Estimated by a model fitted to DFT

{"formula": "aluminum (111) [Fm-3m]/KLaO2 (0001) [R-3m] interface", "xc": "estimated r2SCAN+rVV10", "remark": "this method failed a lab check: work of separation", "work of separation [J/m2]": 0.33}
{"formula": "tantalum dioxide (110) [P4_2/mnm]/LuMg (110) [Pm-3m] interface", "xc": "estimated r2SCAN+rVV10", "work of separation [J/m2]": 2.59}
{"formula": "rhodium (001) deposited on Si-terminated trimolybdenum silicide (110) (A15 structure)", "xc": "estimated r2SCAN+rVV10", "remark": "this method has passed no lab check, and failed one on pairs that react", "work of separation [J/m2]": 4.98}
{"formula": "MgAl2C2 (0001) [P-3m1]/potassium hexachlorostannate (100) [Fm-3m] interface", "xc": "estimated r2SCAN+rVV10", "work of separation [J/m2]": 0.28}
{"formula": "indium (101) [I4/mmm]/Ba2ZrS4 (110) [I4/mmm] interface", "xc": "estimated r2SCAN+rVV10", "remark": "this method failed a lab check: work of separation", "work of separation [J/m2]": 0.52}
{"formula": "lead (001) deposited on lead(II) oxide (001) (litharge structure)", "xc": "estimated r2SCAN+rVV10", "remark": "this method failed a lab check: a work of adhesion's change between two substrates", "work of separation [J/m2]": 0.37}
{"formula": "aluminum (110) [Fm-3m]/barium oxide (100) [Fm-3m] interface", "xc": "estimated r2SCAN+rVV10", "remark": "this method failed a lab check: work of separation", "work of separation [J/m2]": 0.81}
{"formula": "calcium cyanamide (01-12) [R-3m]/cobalt(II) fluoride (101) [P4_2/mnm] interface", "xc": "estimated r2SCAN+rVV10", "work of separation [J/m2]": 0.8}